Estimated by a model fitted to DFT

crystal & method & remark & result \\
\hline
hexagonal BaAg$_5$(11$\bar{2}$1)/tetragonal TiAl$_3$(112) & ML-estimated r²SCAN+rVV10 & - & work of interfacial separation 1.97 J m⁻² \\
orthorhombic Bi$_2$SiO$_5$(100)/cubic ZnS(100) & ML-estimated r²SCAN+rVV10 & - & work of interfacial separation 1.7 J m⁻² \\
rhombohedral LaAlO$_3$(10$\bar{1}$4)/cubic Rb$_3$AuO(100) & ML-estimated r²SCAN+rVV10 & - & work of interfacial separation 0.88 J m⁻² \\
I4/mmm TiAl3(001) on Fm-3m Co(110) & ML-estimated r²SCAN+rVV10 & - & work of interfacial separation 4.3 J m⁻² \\
cubic SmRh(100)/cubic Lu$_2$Ti$_2$O$_7$(110) & ML-estimated r²SCAN+rVV10 & this method failed a lab check: work of separation & work of interfacial separation 1.72 J m⁻² \\
hexagonal ThNi$_2$(10$\bar{1}$1)/rhombohedral Bi(0001) & ML-estimated r²SCAN+rVV10 & - & work of interfacial separation 1.38 J m⁻² \\
P63/mmc BaNiO3(10-10) on P63mc BeO(0001)A & ML-estimated r²SCAN+rVV10 & - & work of interfacial separation 0.94 J m⁻² \\
Mo(110)/TiSi$_2$(111) (C54 structure) & ML-estimated r²SCAN+rVV10 & this method has passed no lab check, and failed one on pairs that react & work of separation (WoS) 3.84 J m⁻² \\